TiPt (Cmcm, #63), Pt vacancy (V_Pt) diffusion, path: the easiest by ML-r²SCAN on a learned potential's paths => activation barrier for hopping 1.74 eV
LaGeAs3 (P21/c, #14), La vacancy (V_La) diffusion, ion charge: 3, path: the easiest by ML-HSE06 on a learned potential's paths => activation barrier for hopping 1.54 eV
Sr2ZrO4 (I4/mmm, #139), Sr vacancy (V_Sr) diffusion, ion charge: 2, path: the easiest by ML-r²SCAN on a learned potential's paths => activation barrier for hopping 1.29 eV
Ag2O (Fm-3m), Ag migration by the vacancy mechanism, charge: 2, path: the easiest by ML-HSE06 on a learned potential's paths => activation barrier for hopping 0.10 eV
ordered Ga0.25Al0.75As (P-43m, #215), interstitial Al diffusion, ion charge: 3, path: the easiest by ML-HSE06 on a learned potential's paths => activation barrier for hopping 1.21 eV
silver yttrium molybdate (YAgMo2O8) (I-4m2, #119), Mo vacancy (V_Mo) diffusion, ion charge: 2, path: the easiest by ML-r²SCAN on a learned potential's paths => activation barrier for hopping 2.13 eV
titanium aluminum carbide 312 MAX phase, Ti vacancy (V_Ti) diffusion, path: the easiest by ML-r²SCAN on a learned potential's paths => activation barrier for hopping 3.45 eV
lanthanum stannate (La2Sn2O7) (P-1, #2), La vacancy (V_La) diffusion, ion charge: 3, path: the easiest by ML-HSE06 on a learned potential's paths => activation barrier for hopping 2.30 eV